These notes report only estimates from a machine-learned model of what the named methods would give, not calculations or measurements. Some random noise has been added.

Property: dopant segregation energy; system: In occupying one Si site in the interfacial region of TiSb/Si(001) (remark: an idealized interface); ML-estimated DFT-r2SCAN value: about -1.2 eV.
The ML-estimated r²SCAN+rVV10 prediction for the impurity-modified work of separation of the Sn(100)/Mo2B(101) (CuAl2 structure) junction incorporating 8.3e14 O atoms per square centimetre (remark: this method has passed no lab check, and failed one on pairs that react) is about 1.24 J/m^2.
Next is Cr at an interstitial site at an interface site in the Pt2Sn3/Si(001) stack (remark: an idealized interface), where ML-estimated DFT-r2SCAN puts the segregation energy per dopant atom at -0.7 eV.
ML-estimated DFT-HSE06 puts the pairing energy for neutral defects (positive = bound) for the complex formed by a C vacancy and Pd in an interstitial position in 3C-silicon carbide (No. 216) at about 5.91 eV.
The entry for a vacancy of As next to O on As's site in zinc-blende AlAs (F-43m) records the ML-estimated DFT-HSE06 complex binding energy for neutral pair from neutral constituents (positive means attraction) as about 1.4 eV.
At the ML-estimated DFT-r2SCAN level, the interfacial work of separation for the interface between Zn(0001) and LiCl(001) (rock salt structure) containing 8.9e14 H atoms per square centimetre (remark: not checked against measurements) is about 0.1 J/m^2.
Applied to Be(0001) bonded to YB2(10-11) (aluminium diboride structure) with 0.56 ML of C in between (remark: not checked against measurements), ML-estimated DFT-r2SCAN gives the work of separation (relaxed, with the impurity staying on whichever surface gives the lower energy) as about 2.1 J/m^2.
Note on the Tl(0001)/Ti-ended Ti2AlN(0001) (211 MAX structure) interface after the addition of a sheet density of 3.0e14 Zr atoms per cm² (remark: this method has passed no lab check, and failed one on pairs that react): work of adhesion (energy per area to part the interface into relaxed surfaces, leaving the impurity where the energy is lower) with ML-estimated r²SCAN+rVV10 is 2.36 J/m^2.
When the Bi-on-Si substitution at an interface site in the MnSi/SiGe(001) stack (remark: an idealized interface) is treated with ML-estimated DFT-r2SCAN, the bulk-to-interface segregation energy is about -0.2 eV.
As for CaGe2 on Si(111) with a single Ti interstitial at the interface (remark: an idealized interface), the segregation energy (final minus initial energy as the dopant leaves the semiconductor interior for the best interface site) with ML-estimated DFT-r2SCAN comes out at -0.6 eV.
The value we adopt for the ML-estimated DFT-r2SCAN dopant segregation energy (best interface site relative to the semiconductor interior, negative if the interface is preferred) of one Sb atom in place of a host Si atom at the interface that Si(111) forms with YCu2 (remark: an idealized interface) is -1.31 eV.
Property: interfacial segregation energy; system: Sc at an interstitial site in the interfacial region of a-AlLaO3/Ge(001) (remark: an idealized interface; a learned potential made the glass); ML-estimated DFT-r2SCAN value: -4.55 eV.
ML-estimated DFT-r2SCAN predicts the film-substrate work of separation (including relaxation, with the impurity remaining on the surface where it is more stable) for Ti(0001) deposited over 1.2e15 atoms/cm² of B on TeO2(101) (paratellurite structure) (remark: not checked against measurements) to be 2.89 J/m^2.
For reference, the ML-estimated DFT-HSE06 binding energy Eb for neutral pair from neutral constituents (positive = bound) for the O(i)-Ti(i) complex in Si is 0.4 eV.
With exchange and correlation described by ML-estimated DFT-r2SCAN, the interfacial segregation energy for an interface between a-Mg0.8Al0.2O1.1 and Si(001) containing Ge substituting for Si (remark: an idealized interface; a learned potential made the glass) is about -0.27 eV.
In the ML-estimated DFT-HSE06 description of S on Si's site next to interstitial B in zinc-blende SiGe (F-43m, an ordered alloy), the binding energy (positive if they attract) (between neutral defects) is 2.53 eV.
